Throughout this document, values are a machine-learned model's estimates of what the named functional would produce, not calculations or measurements. Some random noise has been added.

In ML-estimated r2SCAN, the film-substrate work of separation (including relaxation, with the impurity remaining on the surface where it is more stable) associated with Sr(111) on TiAl-ended Ti3AlC(001) (antiperovskite structure) with an amount of H equivalent to 1 ML between them (remark: not checked against measurements) is 1.15 J/m².
ML-estimated r2SCAN relaxed film-substrate work of separation for Au(111) deposited over 13.8 N atoms per square nanometre on B-ended ReB2(0001) (rhenium diboride structure) (remark: not checked against measurements): 0.1 J/m².
The relaxed film-substrate work of separation for the interface between Rh(111) and rutile-type IrO2(101) containing an amount of S equivalent to 0.40 ML (remark: this method has passed no lab check, and failed one on pairs that react), according to ML-estimated r2SCAN+rVV10, is 1.0 J/m2.
The table lists the ML-estimated r2SCAN+rVV10 relaxed separation energy per unit area for the Cu(111)/monoclinic tungsten trioxide-type WO3(010) interface after the addition of 9.0 atoms of F per square nanometre (remark: this method failed a lab check: a work of adhesion's change between two substrates) as about 0.83 J/m2.
System: Co(0001) in contact with HfO2(001) (tetragonal zirconia structure) across an interface containing 3.1e14 atoms/cm² of N (remark: not checked against measurements); functional: ML-estimated r2SCAN; relaxed film-substrate work of separation: about 1.2 J/m2.
When a film of Ni(111) on spinel-type ZnAl2O4(001) with C at a dose of 3.1e14 cm^-2 at the interface (remark: not checked against measurements) is treated with ML-estimated r2SCAN, the relaxed interfacial work of separation is about 1.1 J/m2.
Note that the ML-estimated r2SCAN relaxed interfacial work of separation for ZrC(001) (rock salt structure) covered first with S at 6.0 atoms per nm² and then with Cu(111) (remark: not checked against measurements) is 0.56 J/m².
We report the ML-estimated r2SCAN+rVV10 relaxed work of separation for the Sc(0001)-on-CrB-type VB(101) interface carrying 3.0e14 S atoms per square centimetre (remark: this method has passed no lab check, and failed one on pairs that react) as 3.9 J/m².
For a film of Ta(110) on rock salt-type NaCl(001) with 11.0 atoms/nm² of H at the interface (remark: not checked against measurements), the ML-estimated r2SCAN work of separation after relaxation is 0.04 J/m2.
What does ML-estimated r2SCAN+rVV10 give for the relaxed work of separation (cost per unit area of detaching the film, with the impurity on the more favourable face) of Mo(110) bonded to anti-anatase-type Mo2N(001) with a sheet density of 1.2e15 Cr atoms per cm² in between (remark: this method has passed no lab check, and failed one on pairs that react)? about 5.0 J/m².
Evaluating the work of separation for Au(001)/ZrSiO4(101) (zircon structure) with S impurities at 1.1e15 cm⁻² between film and substrate (remark: not checked against measurements) with ML-estimated r2SCAN gives 0.24 J/m2.
Turning to a film of Fe(110) on Al-ended γ-LiAlO2-type LiAlO2(101) with 8.4e14 Cl atoms per square centimetre at the interface (remark: not checked against measurements), the ML-estimated r2SCAN work of separation (relaxed separated slabs minus the joined interface, per unit area, with the impurity on its preferred side) amounts to 0.1 J/m2.
The value we adopt for the ML-estimated r2SCAN+rVV10 relaxed work of adhesion of the Bi(0001)/rhombohedral oxyfluoride-type YOF(0001) boundary decorated with an amount of Al equivalent to 1.71 ML (remark: this method failed a lab check: a work of adhesion's change between two substrates) is about 0.2 J/m2.
Modelling an overlayer of Au(111) on NbSi2(11-21) (C40 structure) with 12.1 S atoms per square nanometre at the buried interface (remark: this method has passed no lab check, and failed one on pairs that react) with ML-estimated r2SCAN+rVV10, one finds that the relaxed separation work is about 0.6 J/m2.
Evaluating the separation energy per unit area (after relaxation, impurity kept on the side that minimizes the energy) for W(110) deposited over Cr at a coverage of 0.44 ML on B-ended Mo2B(001) (CuAl2 structure) (remark: this method has passed no lab check, and failed one on pairs that react) with ML-estimated r2SCAN+rVV10 gives about 4.3 J/m².
